TiB(001) [Pnma] contact to BaGeO3(001) [P2_12_12_1]
functional: ML-r2SCAN+rVV10 with HSE06 band edges
remark: this method failed a lab check
p-type Schottky barrier: 5.37 eV